Machine-learning estimates, not calculations

| Compound | Space group | Case | Functional | Remark | Result |
|---|---|---|---|---|---|
| monoclinic HfO2 | - | complex of Mn replacing a Hf atom and an O interstitial | surrogate HSE06 | shallow levels aren't counted | transition level above valence band (0/-1) 1.84 eV |
| alpha-quartz SiO2 | P3221 | Cd on the Si site next to a F atom at an interstitial site | surrogate HSE06 | shallow levels aren't counted | thermodynamic charge transition level (+1/0) from the valence band 0.7 eV |
| bulk hexagonal BN | - | substitutional C on the N sublattice next to Li replacing a B atom | estimated HSE06 | shallow levels aren't counted | transition level above valence band (+2/+1) 1.34 eV |
| zinc-blende GaP | - | V_Ga-Li_i pair | surrogate HSE06 | shallow levels aren't counted | E(+1/0) − E_VBM 0.02 eV |
| bixbyite In2O3 | Ia-3 | complex of an extra N atom between lattice sites and substitutional Ga on the In site at nearest-neighbour separation | estimated HSE06 | shallow levels aren't counted | transition level for +3/+2 relative to the VBM 0.59 eV |
| α-Al2O3 | R-3c | S_O substitution paired with Te replacing an O atom | ML-HSE06 | shallow levels aren't counted | thermodynamic +4/+3 level above the valence band 0.99 eV |
| diamond | - | complex of N occupying one C site and a single Cl interstitial at nearest-neighbour separation | surrogate HSE06 | shallow levels aren't counted | location of ε(0/-1) above the valence band edge 5.1 eV |
| zinc-blende ZnSe | F-43m | Si_Se-V_Zn pair | ML-predicted HSE06 | shallow levels aren't counted | thermodynamic charge transition level (+3/+2) from the valence band 0.18 eV |